WMnC2 in No. 10 by ML-DFT-r2SCAN -> free-carrier plasma frequency 3.62 eV
Ti3YC in No. 221 by ML-r2SCAN+rVV10 -> G-modulus 67 GPa